Surrogate-model predictions

o-HfO2 (Pca21), interstitial H atom and one Te atom in place of a host O atom side by side by estimated HSE06 → binding energy when E_F lies at mid-gap 0.36 eV
zinc-blende CdTe, Cd-site Sc with an adjacent Cd vacancy, q = -1 by ML-HSE06 → migration barrier 1.26 eV
TiO2, mobile interstitial Zr carrying total charge +2, anatase by ML-r2SCAN → kinetic barrier to long-range diffusion 1.25 eV
monoclinic ZrO2, 1NN complex of the Cu_i defect with Re occupying one Zr site by ML-HSE06 (remark: shallow levels aren't counted) → (-2/-3) level measured from the valence band maximum 5.04 eV
diamond, bismuth replacing a carbon atom next to substitutional phosphorus on the carbon sublattice by estimated HSE06 (remark: shallow levels aren't counted) → transition level above valence band (0/-1) 4.62 eV
α-quartz SiO2, H_i defect immediately neighbouring interstitial Fe by estimated HSE06 → binding energy, neutral complex from neutral partners 1.67 eV
silicon, K_i defect adjacent to Pd on the Si sublattice by ML-HSE06 → pair binding energy at total charge +1 0.29 eV
zircon (ZrSiO4), Ga_Zr substitutional defect and Sb at a site normally held by Zr on neighbouring sites by ML-predicted HSE06 (remark: shallow levels aren't counted) → +1/0 level, VBM-referenced 0.4 eV